Surrogate-model predictions

At the ML-r²SCAN+rVV10 level, Zr(0001) on PbF2(111) (fluorite structure) (remark: this method failed a lab check: a work of adhesion's change between two substrates) shows a work of separation of 2.27 J/m².
According to ML-r²SCAN+rVV10, a film of YbHg(110) (Pm-3m) on YFeO3(100) (Pnma) (remark: this method failed a lab check: work of separation) has a work of separation of 2.06 J/m².
At the ML-r²SCAN+rVV10 level, a film of Ir(111) (Fm-3m) on Ta2C(10-10) (P-3m1) shows a work of separation of 6.44 J/m².
According to ML-r²SCAN+rVV10, a film of Co2Si(100) (Pnma) on Cu3NbS4(110) (P-43m) (remark: this method failed a lab check: work of separation) has a work of separation of 1.71 J/m².
According to ML-r²SCAN+rVV10, a film of Nb2AlC(10-10) (P63/mmc) on BP(110) (F-43m) (remark: this method failed a lab check: work of separation) has a work of separation of 2.19 J/m².
According to ML-r²SCAN+rVV10, the BiOCl(001) (matlockite structure)–RuAl(110) interface (remark: this method failed a lab check: a work of adhesion's change between two substrates) has a work of separation of 0.51 J/m².
At the ML-r²SCAN+rVV10 level, P-62m Pd2Si(0001) on Pm-3m TmIn3(111) shows a work of separation of 2.59 J/m².
At the ML-r²SCAN+rVV10 level, a film of SrTl(100) (Pm-3m) on BeO(11-20) (P63mc) (remark: this method failed a lab check: work of separation) shows a work of separation of 0.7 J/m².